# Values estimated by a neural network

Rb2Li2TiTe4 (P2/c) / ML-r2SCAN+rVV10 / mh*: 0.95 m_0
AgLaOS(001) deposited on PbPo(100) / ML-r2SCAN+rVV10 with HSE06 band edges / valence band discontinuity ΔEv (positive if higher in AgLaOS): -0.47 eV
Pb2CdNpO6 (P21/c) / ML-r2SCAN+U / mh*: 3.3 m_0
In2Mg2Ni21SnZn4 (R-3m, #166) / ML-DFT (r2SCAN) / plasma frequency ωp: 3.43 eV
Co3Mg4Sn (Pmma, #51) / ML-DFT (r2SCAN) / plasma frequency ωp: 2.66 eV
largely disordered La3Pd in contact with a-ZrO2 / ML-DFT (r2SCAN) (remark: a learned potential made the glass; this method failed a lab check) / EWF: 3.52 eV
C12H22Si2 (P21/c, #14) / ML-hybrid DFT (HSE06) / predicted VBM–CBM gap: 5.26 eV
Si4Te4Ti3 (C2/m, #12), (11-1) surface plane / ML-r2SCAN+rVV10 / WF: 4.81 eV
Ge/In0.6875Ga0.3125As0.0625P0.9375 on GaAs(110) / ML-HSE06 + spin-orbit coupling (remark: this method failed a lab check) / valence band discontinuity ΔEv (positive if higher in Ge): 0.84 eV
a-SiO2/a-HfO2 (oxide layer: 75% Ac + 25% Ta) / ML-DFT (r2SCAN) (remark: a learned potential made the glass; this method failed a lab check; the HfO2 is largely crystalline) / Vt shift: -0.496 V
F6NbZn (C2/m, #12) / ML-r2SCAN and HSE06 / ε(0): 6.9
Gd2Mo3O12 (Ia-3d, #230), neutral oxygen vacancy defect (Vac(O)), O-rich limit / ML-r2SCAN+rVV10 / energy of formation: 5.12 eV